compound  symmetry  system  theory  remark  result
La2MgO4  #138  -  ML-DFT-r2SCAN  -  high-frequency dielectric constant ε∞ 4.27
BeV2AgSe4  #14  -  ML-DFT-r2SCAN  -  compression modulus 68 GPa
RbNaRe2O8  #31  -  ML-DFT-r2SCAN  without LO-TO splitting  highest Γ-point phonon frequency 1012 cm⁻¹
orthorhombic Ca2Ge(100)/cubic Si(110), coincidence cell 3  -  -  ML-r²SCAN+rVV10 with HSE06 band edges  -  ΔEv (film relative to the substrate) 0.35 eV
CoPt deposited on AlSb(001)  -  -  ML-r²SCAN with HSE06 band edges  this method failed a lab check  n-type SBH 1.02 eV
Ba4Ag2Te  #11  (0 1 1)-oriented surface  ML-RPBE  -  S adsorption energy (RPBE) -2.71 eV
SrCuPuS3  #63  -  ML-r²SCANh  -  predicted bandgap energy 1.19 eV
Na2ZrSnS4  P2/c  -  ML-DFT-HSE06  -  predicted bandgap energy 1.23 eV
Mn2PdO6  #46  -  ML-r²SCAN+U  -  electron effective mass m* 1.61 m0
Y2BiTe2AsSe4  #2  -  ML-r²SCAN+rVV10  -  average linear thermal expansion coefficient at 300 K 13.0 ×10⁻⁶ K⁻¹
Si2ON2  Cmc21  F on O's site  ML-r²SCAN with HSE06 band edges  further charges may be stable  transition level ε(0/+) measured from the VBM 3.81 eV
ScAg2Al  #225  aluminum–scandium anti-site defect pair, charge: 0  ML-DFT-r2SCAN  -  antisite pair formation energy (nearby sites) 1.35 eV